According to ML-r²SCAN, CaYAuSc [#99] has an ω$_{p}$,max of 2.96 eV. At the ML-r²SCAN level, ZrAg$_{8}$Ga$_{4}$ [#139] shows an ω$_{p}$,max of 4.79 eV. According to ML-r²SCAN+rVV10, La4PdAs2 [Cmcm] has an ω$_{p}$,max of 2.57 eV. At the ML-r²SCAN level, Ba$_{5}$Pt$_{2}$Ga [#140] shows an ω$_{p}$,max of 1.82 eV. According to ML-r²SCAN, Sr$_{3}$Zn$_{2}$Ga [#123] has an ω$_{p}$,max of 4.84 eV. According to ML-r²SCAN, Sc$_{3}$Ni$_{3}$Si [#12] has an ω$_{p}$,max of 4.18 eV. At the ML-r²SCAN level, YSc2Pt [Immm] shows an ω$_{p}$,max of 4.46 eV. At the ML-r²SCAN level, CaBe$_{2}$Al$_{3}$CdFe [#6] shows an ω$_{p}$,max of 3.08 eV. At the ML-r²SCAN level, SrLa$_{4}$Nb$_{4}$Se$_{5}$S$_{2}$ [#10] shows an ω$_{p}$,max of 3.11 eV. At the ML-r²SCAN level, Mo$_{2}$Pd$_{3}$ [#139] shows an ω$_{p}$,max of 5.91 eV. According to ML-r²SCAN, Tl3GeSb2Pd [C2/m] has an ω$_{p}$,max of 3.91 eV. According to ML-r²SCAN, Ni$_{5}$Ir$_{2}$Sb [#140] has an ω$_{p}$,max of 3.51 eV. According to ML-r²SCAN, LaPd5 [P6/mmm] has an ω$_{p}$,max of 4.96 eV. According to ML-r²SCAN, Sr$_{5}$Pt$_{2}$Au [#140] has an ω$_{p}$,max of 2.40 eV. According to ML-r²SCAN, Mn$_{2}$Co$_{4}$B$_{3}$ [#140] has an ω$_{p}$,max of 3.49 eV. According to ML-r²SCAN, LaNb$_{2}$Ge$_{2}$ [#129] has an ω$_{p}$,max of 3.84 eV. According to ML-r²SCAN, Y$_{4}$AlGa [#11] has an ω$_{p}$,max of 1.98 eV. According to ML-r²SCAN, HfNb$_{3}$Sb$_{2}$As$_{2}$ [#191] has an ω$_{p}$,max of 3.23 eV. According to ML-r²SCAN, PdAg [P-6m2] has an ω$_{p}$,max of 6.91 eV. According to ML-r²SCAN, Ti$_{2}$IrPdAu$_{2}$Al$_{2}$ [#115] has an ω$_{p}$,max of 4.24 eV. At the ML-r²SCAN level, Rh$_{2}$CuGa [#123] shows an ω$_{p}$,max of 5.65 eV. At the ML-r²SCAN level, Ni$_{4}$ZnAl [#8] shows an ω$_{p}$,max of 5.04 eV. According to ML-r²SCAN, Ba$_{2}$Mg$_{2}$SnSi [#99] has an ω$_{p}$,max of 1.40 eV. According to ML-r²SCAN, Y$_{3}$CaTe$_{8}$ [#156] has an ω$_{p}$,max of 3.55 eV. According to ML-r²SCAN, Cu$_{2}$CdSiO$_{4}$ [#121] has an ω$_{p}$,max of 0.67 eV. At the ML-r²SCAN level, SrCuZnIn$_{2}$ [#3] shows an ω$_{p}$,max of 5.88 eV. At the ML-r²SCAN level, La$_{4}$Zn [#139] shows an ω$_{p}$,max of 3.79 eV. At the ML-r²SCAN+rVV10 level, RuPd$_{3}$Se$_{8}$ [#12] shows an ω$_{p}$,max of 2.92 eV. At the ML-r²SCAN level, SrCa$_{2}$Zr$_{2}$Rh$_{7}$ [#166] shows an ω$_{p}$,max of 3.46 eV. According to ML-r²SCAN, Ru$_{4}$Ir$_{2}$GaSi [#115] has an ω$_{p}$,max of 5.73 eV. At the ML-r²SCAN level, La$_{2}$Tl$_{5}$Ga$_{5}$ [#47] shows an ω$_{p}$,max of 5.06 eV. According to ML-r²SCAN, Ba2Al4ZnAg2W11 [P-4m2] has an ω$_{p}$,max of 3.55 eV.